Machine-learning estimates, not calculations

Within ML-estimated r2SCAN+rVV10, Os(0001) on Sr-ended SrZrO3(101) (orthorhombic perovskite structure) (remark: this method failed a lab check: a work of adhesion's change between two substrates) is found to have a work of separation W_sep of 0.92 J/m². hexagonal La10Si8O3(10-10) grown on hexagonal Mg(0001) was studied in ML-estimated r2SCAN+rVV10, where its work of separation W_sep equals 1.34 J/m². Within ML-estimated r2SCAN+rVV10, CsCl-type NdCd(100) grown on cubic Co2MnSi(110) is found to have a work of separation W_sep of 3.15 J/m². Pm-3m SrMg(100) on Pm-3m Cu3Au(100) was studied in ML-estimated r2SCAN+rVV10, where its work of separation W_sep equals 2.48 J/m².